# Machine-learning estimates for real and hypothetical materials (not simulated directly)

[ML-r²SCAN] Rh8Zn (space group I4/mmm): interband ε2 at 1 eV = 89
[ML-r2SCAN+rVV10] AgYPbTe3 (space group Cmcm): cv at 298 K = 0.19 J/(g K)
[ML-r²SCAN] Mn2As3 (space group P4132): cv at 298 K = 0.35 J/(g K)
[ML-DD-r2SCANH with spin-orbit coupling] CeTlTe2 (space group R-3m): DD-r²SCANH direct–fundamental gap difference Eg,dir − Eg = 0.18 eV
[ML-r²SCAN] V2Rh5ScCa2 (space group P4/mbm): interband ε2 at 0.75 eV = 51
[ML-r²SCAN] PbAu6Sr (space group I4mm): cell volume per atom = 22 Å^3/atom
[ML-r2SCAN with HSE06 band edges] osmium/gallium nitride (10-10) (remark: this method failed a lab check): EF − Ev at the interface = 2.0 eV
[ML-r²SCAN] Ti3Ru2Ga3 (space group P-62m): real part of the dielectric constant at a wavelength of 633 nm = 0